According to ML-r²SCAN+rVV10 with HSE06 band edges, orthorhombic perovskite-type SrHfO₃(001) with a Cu₃Au(111) overlayer has an n-type Schottky barrier of 2.31 eV. According to ML-r²SCAN+rVV10 with HSE06 band edges, wurtzite-type GaN(101̄0) with a Pd(111) overlayer has an n-type Schottky barrier of 1.77 eV.